Values estimated by a neural network for possibly hypothetical materials (not simulated directly):

Crystal & Symmetry & Theory & Result \\
\hline
CrMoGe$_{4}$ & C2/m & ML-r2SCAN & optical absorption per unit volume of a small spherical particle in water between 400 and 700 nm 5.6 μm²/μm³ \\
Ba$_{2}$Al$_{7}$Co$_{8}$Si$_{2}$Rh$_{6}$ & R3m & ML-r2SCAN & 650 nm reflectance 56 % \\
MnAuSb & F$\bar{4}$3m & ML-r2SCAN & optical absorption per unit volume of a small spherical particle in water between 400 and 700 nm 11 μm²/μm³ \\
AlRuF$_{6}$ & R$\bar{3}$ & ML-r2SCAN & normalized volume derivative of the magnetic moment, (V/M)(dM/dV) 0.0 \\